# Approximate values from a learned model for possibly hypothetical materials (not calculations)

compound	space group	theory	elastic stiffness constant C11 [GPa]
Tc2RhIr3	Cmmm	ML-r2SCAN	567
Nb₃Hf₄Mo	P4/mmm	ML-r2SCAN	191
Y5V7AgB7Pt14	C2/c	ML-r2SCAN	311
CsCdLiS₂	Pc	ML-r2SCAN+rVV10	56
Ba₃CoSn₂O₉	P3̄m1	ML-r2SCAN+U	266
KCaIrH₆	F4̄3m	ML-r2SCAN	78
Sc₂AgBi₃	Cm	ML-r2SCAN	91
Ca₄IrMn₃	P4/mmm	ML-r2SCAN	71